Machine-learning estimates for materials that may not exist.

[an ML model of a learned potential] Si0.61As0.2S0.19 glass: density = 3.24 g/cm^3
[ML-r2SCAN] monoclinic CaMg2Cu8SiO9 (space group P21/c, #14): m_e* = 0.89 m₀